Estimates, from a fitted model

# ML-estimated bandgap [eV]
NaGeS$_{3}$ | 2.76
Na$_{0.12}$SrAg$_{1.88}$SnS$_{4}$ | 1.69
Rb$_{3}$Y$_{2}$Br$_{0.5}$I$_{8.5}$ | 3.45
Al3Si3Ag3H4S14 | 3.65
ZrSiTe4 | 0.76
Sr$_{2}$CoAgSe$_{4}$ | 0.93
AgBiTeS | 0.31
Co$_{0.19}$Ni$_{0.81}$TiO$_{3}$ | 2.34
K$_{2}$Rb$_{4}$Na$_{3}$Sb$_{3}$ | 0.90
AsGePt | 0.71
KIn(IO3)4 | 4.17
RbZnInTe$_{3}$ | 1.75
IO$_{7}$Y$_{5}$ | 4.96
Bi$_{1.94}$Sc$_{0.06}$Te$_{3}$ | 0.21
Pr2AlCoO6 | 2.32
rhombohedral LaAl$_{3}$B$_{4}$O$_{12}$ (R32, #155) | 7.28
KGe$_{3}$O$_{3}$N$_{3}$H$_{2}$ | 4.37
Na$_{2.4}$K$_{0.6}$BrO | 3.46
In3Ag5Te6S | 0.74
SrBaSiSe3.5S0.5 | 3.07
orthorhombic Hg$_{0.12}$Zn$_{3.88}$CN$_{4}$ (Pnma, #62) | 2.59
P-1 LaB2.8Al1.2O9H3 | 6.69
TiSe$_{5}$ | 0.52
Ni$_{0.98}$Pt$_{0.02}$S$_{3}$ | 0.94